Machine-learning estimates, not calculations

Q: What does ML-predicted r2SCAN+rVV10 give for 1T'-MoTe2(001) on top of BaS3(100) (remark: this method failed a lab check: work of separation)?
A: The work of separation per unit area is 0.29 J/m^2.

Task: estimate the ML-predicted r2SCAN+rVV10 result for Nb(110) on top of Pt2Si(101).
Answer: work of separation per unit area 3.84 J/m^2

Q: What does ML-predicted r2SCAN+rVV10 give for Hf(0001) on Mo-ended Mo3Si(001) (A15 structure) (remark: this method has passed no lab check, and failed one on pairs that react)?
A: The interface separation energy is 4.2 J/m^2.

Task: estimate the ML-predicted r2SCAN+rVV10 result for P42/mnm MoO2(100) on Pnma Ca2Sn(001) (remark: this method failed a lab check: work of separation).
Answer: work of separation per unit area 1.7 J/m^2

Task: estimate the ML-predicted r2SCAN+rVV10 result for FeSn(10-10) on top of TiIr3(111).
Answer: work of separation per unit area 3.59 J/m^2

Task: estimate the ML-predicted r2SCAN+rVV10 result for LuMg(111) on top of AuSn(10-11).
Answer: work of separation per unit area 3.24 J/m^2

Q: What does ML-predicted r2SCAN+rVV10 give for NbIr(101) on top of BaAgSb(0001) (remark: this method failed a lab check: work of separation)?
A: The work of separation per unit area is 0.79 J/m^2.

Q: What does ML-predicted r2SCAN+rVV10 give for Re(10-11) on top of Hf2Si(101)?
A: The work of separation per unit area is 5.22 J/m^2.

Q: What does ML-predicted r2SCAN+rVV10 give for ErMg(100) on top of SrTl(110)?
A: The work of separation per unit area is 1.62 J/m^2.

Q: What does ML-predicted r2SCAN+rVV10 give for Pd2B(101) on top of MgAl2O4(111) (remark: this method failed a lab check: work of separation)?
A: The work of separation per unit area is 2.17 J/m^2.

Q: What does ML-predicted r2SCAN+rVV10 give for Pm-3m LaCd(100) on Cmce BaSiN2(010) (remark: this method failed a lab check: work of separation)?
A: The work of separation per unit area is 0.58 J/m^2.

Task: estimate the ML-predicted r2SCAN+rVV10 result for PdGa(100) on top of AlF3(01-12) (remark: this method failed a lab check: work of separation).
Answer: work of separation per unit area 0.39 J/m^2

Task: estimate the ML-predicted r2SCAN+rVV10 result for TmAu(110) on top of Th3P4(110) (remark: this method failed a lab check: work of separation).
Answer: work of separation per unit area 1.9 J/m^2

Task: estimate the ML-predicted r2SCAN+rVV10 result for NbGa3(101) on top of ZrSiO4(110) (remark: this method failed a lab check: work of separation).
Answer: work of separation per unit area 1.05 J/m^2

Task: estimate the ML-predicted r2SCAN+rVV10 result for Pnnm CuSe2(010) on Pca21 ZrO2(100) (remark: this method failed a lab check: work of separation).
Answer: work of separation per unit area 0.42 J/m^2

Q: What does ML-predicted r2SCAN+rVV10 give for FeNi3(111) on top of CuS(0001)?
A: The work of separation per unit area is 2.51 J/m^2.

Task: estimate the ML-predicted r2SCAN+rVV10 result for NiSb2(110) on top of Ti2AlC(0001).
Answer: work of separation per unit area 3.73 J/m^2

Q: What does ML-predicted r2SCAN+rVV10 give for Li3TaO4(001) on top of Ba2In2O5(100)?
A: The work of separation per unit area is 1.73 J/m^2.

Task: estimate the ML-predicted r2SCAN+rVV10 result for P-31c Ti3O(0001) on Fm-3m K2O(111) (remark: this method failed a lab check: work of separation).
Answer: work of separation per unit area 0.6 J/m^2

Q: What does ML-predicted r2SCAN+rVV10 give for Im-3m Mo(110) on I-42d CuPN2(100) (remark: this method failed a lab check: work of separation)?
A: The work of separation per unit area is 3.46 J/m^2.

Task: estimate the ML-predicted r2SCAN+rVV10 result for P63/mmc Ru(10-10) on Im-3m K(100).
Answer: work of separation per unit area 1.42 J/m^2

Q: What does ML-predicted r2SCAN+rVV10 give for V2GaC(0001) on top of PtTe(0001)?
A: The work of separation per unit area is 2.64 J/m^2.

Task: estimate the ML-predicted r2SCAN+rVV10 result for Rb2PtCl6(100) on top of Ba5Nb4O15(0001).
Answer: work of separation per unit area 0.33 J/m^2

Task: estimate the ML-predicted r2SCAN+rVV10 result for P-6m2 TaN(10-11) on I4/mmm Gd2BiO2(103).
Answer: work of separation per unit area 2.67 J/m^2